# Predictions of a model fitted to DFT for real and hypothetical materials (not first-principles results)

| formula | symmetry | case | theory | remark | result |
|---|---|---|---|---|---|
| amorphous Nb-Ga-O (cation ratio Nb:Ga = 75:25) | - | - | ML-r²SCAN+rVV10 | a learned potential made the glass | density 4.30 g/cm³ |
| tetragonal CdGa2Se4 | No. 82 | Se vacancy defect (v_Se) | ML-HSE06 hybrid DFT | further charges may be stable | transition level above valence band (0/-1) 2.05 eV |
| rhombohedral Co2Mn3O8 | No. 155 | - | ML-r²SCAN+U | - | mean electron mass 1.74 m_e |
| trigonal Ba3Ga3NbC2O14 | No. 150 | Ga–C antisite pair, charge: 0 | ML-r2SCAN meta-GGA | - | energy to exchange two nearby atoms 1.61 eV |
| amorphous Hf36.5Zr1.9O30.8N30.8 | - | - | ML-r²SCAN+rVV10 | a learned potential made the glass | density 9.92 g/cm³ |
| triclinic MgMn7Ga3P6O30 | No. 1 | absolute temperature 300 K | ML-r²SCAN+U | - | isotopically pure lattice thermal conductivity 2.57 W/(m K) |
| Pmc2_1 ScAlN2 (010) [wurtzite (10-10)] covered by C2/c GdNbO4 (010), coincidence cell 2 | - | - | ML-r²SCAN+rVV10 with HSE06 band edges | 4f levels left out | valence offset (film less substrate) -2.73 eV |
| triclinic Ti7GaO16 | No. 1 | - | ML-r²SCAN+U | - | estimated band gap 0.37 eV |
| orthorhombic Cd2HgTe2Se (110) | No. 36 | from the bulk band edges | ML-r²SCAN+rVV10 | - | ionization energy 5.48 eV |
| Pd(001) on MoB2(10−14) (rhombohedral MoB2 structure) | - | - | ML-r²SCAN+rVV10 | this method failed a lab check | work of separation 4.07 J/m² |
| cobalt-tungsten-aluminum-boron glass (72 at.% Co, 14 at.% W, 7 at.% Al and 7 at.% B) | - | - | ML-r2SCAN meta-GGA | a learned potential made the glass; the modulus is about 15% above a fully relaxed glass's | Young's modulus 174 GPa |
| Si0.8125Ge0.125Sn0.0625–Ge heterointerface on Si0.125Ge0.875(001) | - | - | ML-HSE06+SOC | this method failed a lab check | electron barrier from the first layer into the second 0.51 eV |
| monoclinic Sc(NO3)3 | No. 9 | Mg dopant on a Sc site (Mg_Sc) | ML-r²SCAN with HSE06 band edges | further charges may be stable | transition level above valence band (0/-1) 1.85 eV |
| monoclinic Mg8SnBi2 | No. 12 | - | ML-r2SCAN meta-GGA | - | estimated band gap 0.00 eV |
| Y3W–amorphous Al2O3 interface | - | - | ML-r2SCAN meta-GGA | a learned potential made the glass | unrelaxed work of separation 3.63 J/m² |
| monoclinic K2ZrSnTe4 | No. 10 | - | ML-r²SCAN+rVV10 | - | plasma frequency 0.51 eV |